Estimates for ideal, clean interfaces

P-3m1 CaZn2P2(10-11) on C2/c GdNbO4(110) / ML-estimated r2SCAN+rVV10 / work of separation: 0.8 J/m²
I4/mmm Y₂BiO₂ (001) with a P6₃/mcm Ti₅Si₃ (0001) overlayer / ML-estimated r2SCAN+rVV10 / work of separation: 2.6 J/m²
Pm-3m ZrIr3(100) on P42/ncm AuBr(001) / ML-estimated r2SCAN+rVV10 (remark: this method failed a lab check: work of separation) / work of separation: 1.4 J/m²
P6₃/mmc YCuO₂ (112̄0) with a P3̄m1 HfS₂ (0001) overlayer / ML-estimated r2SCAN+rVV10 / work of separation: 0.6 J/m²
I4₁/a SrMoO₄ (101) with a P4₂/nmc ZrO₂ (101) overlayer / ML-estimated r2SCAN+rVV10 / work of separation: 0.8 J/m²
R3̄c Ga₂O₃ (011̄2) with an I4₁/a CaZnF₄ (001) overlayer / ML-estimated r2SCAN+rVV10 / work of separation: 1.9 J/m²
Au (111)/rock salt-type VC (110) interface / ML-estimated r2SCAN+rVV10 (remark: this method has passed no lab check, and failed one on pairs that react) / work of separation: 2.7 J/m²
Fddd Ag₂SeO₄ (011) with a F4̄3m InAs (110) overlayer / ML-estimated r2SCAN+rVV10 / work of separation: 1 J/m²
I4/mcm CoSn2(101) on C2/c Ta6S(10-1) / ML-estimated r2SCAN+rVV10 / work of separation: 2.8 J/m²
C2/m Nb2Se(001) on P-3m1 SrMg2As2(10-11) / ML-estimated r2SCAN+rVV10 (remark: this method failed a lab check: work of separation) / work of separation: 0.8 J/m²
P6₃/mmc MnSb (101̄1) with a P6₃/mmc Ti₃AlC₂ (0001) overlayer / ML-estimated r2SCAN+rVV10 / work of separation: 3.4 J/m²
Fd3̄m ScNi₂ (100) with a Pm3̄m TmAu (100) overlayer / ML-estimated r2SCAN+rVV10 / work of separation: 3.7 J/m²
R3̄m Bi₂GeTe₄ (0001) with a Pm3̄m TmAu (111) overlayer / ML-estimated r2SCAN+rVV10 (remark: this method failed a lab check: work of separation) / work of separation: 1.8 J/m²
Fm-3m ZrC(100) on Cmce P(010) / ML-estimated r2SCAN+rVV10 (remark: this method failed a lab check: work of separation) / work of separation: 0.7 J/m²
Fm3̄m KCl (110) with a Ccce AuSn₄ (010) overlayer / ML-estimated r2SCAN+rVV10 (remark: this method failed a lab check: work of separation) / work of separation: 0.3 J/m²
Fm3̄m Co₂FeAl (111) with an I4/mcm Hf₂Ge (112) overlayer / ML-estimated r2SCAN+rVV10 / work of separation: 4.1 J/m²
R-3m RbDyO2(0001) on I-42d MgGeP2(100) / ML-estimated r2SCAN+rVV10 / work of separation: 0.4 J/m²
I4̄2m Cu₂HgGeS₄ (110) with a R3m KBrO₃ (112̄0) overlayer / ML-estimated r2SCAN+rVV10 / work of separation: 0.5 J/m²
P6/mmm YB2(10-10) on I4/mmm Gd2BiO2(001) / ML-estimated r2SCAN+rVV10 / work of separation: 3.1 J/m²
P4/mmm TiAl (110) with a Cmcm LaRh (111) overlayer / ML-estimated r2SCAN+rVV10 / work of separation: 2.8 J/m²
P4/mbm Mo₃B₂ (110) with a Fd3̄m HfMo₂ (110) overlayer / ML-estimated r2SCAN+rVV10 / work of separation: 5.8 J/m²
P6₃/mmc Li₃P (0001) with a Fm3̄m Rb₂SnCl₆ (111) overlayer / ML-estimated r2SCAN+rVV10 / work of separation: 0.4 J/m²
Pna21 BeSiN2(010) on Cmc21 Si2N2O(110) / ML-estimated r2SCAN+rVV10 / work of separation: 3.8 J/m²
Immm K₂PtS₂ (001) with a P4̄m2 InGaP₂ (001) [zincblende (100)] overlayer / ML-estimated r2SCAN+rVV10 / work of separation: 0.3 J/m²